Compound, Symmetry, Method, G [GPa]
Ta₂MnCoP₂, P2₁/m, ML-r²SCAN, 138
LiAl₇S₂N₆, P2/m, ML-r²SCAN, 71
Zn₆Si₅, I4/mmm, ML-GGA-PBEsol, 36.3
Sc₂TiN₂, P3̄m1, ML-r2SCAN+D4, 72
Ag₂CdSiS₄, P1̄, ML-r2SCAN+rVV10, 14.2
Mg₆Pt₃Sn, R3̄m, ML-r²SCAN, 31.6
Hf3RhPt2ZnAl2, R3m, ML-r²SCAN, 59
Co₂Ni₉Pd, P4/mmm, ML-r²SCAN, 98
V2Al3Au3, I41md, ML-r²SCAN, 51
Li3LuMn4O12, Pm, ML-r2SCAN+U, 87
Fe5Cd, Cmcm, ML-GGA-PBEsol, 56
As₃P₉O₂₆, Cm, ML-r2SCAN+rVV10, 26.4
GdHfNbO6, P21/c, ML-r²SCAN, 76
Zn23O25, Pm, ML-r2SCAN+U, 39.8
Nb₅Mo₁₁, P4/mmm, ML-r²SCAN, 105
Dy₂InSe, Cmcm, ML-r²SCAN, 40.9
Ca₃Ni₂Pd₂As₄, P3̄m1, ML-r²SCAN, 35.4
HfNb₃B₄, Pmm2, ML-r²SCAN, 200
TiMnSn4, I4/mcm, ML-r²SCAN, 40.2
AgInGe₂O₆, C2/c, ML-r²SCAN, 37.2
AgGa₃Sn, P2₁/m, ML-r²SCAN, 15.6
La₁₂BeAl₃Au₃, P3m1, ML-r²SCAN, 16.4
SrThS₃, Cmcm, ML-r²SCAN, 26.0
Ho₃In₁₅BiRh₄Pb, R3m, ML-r²SCAN, 38.5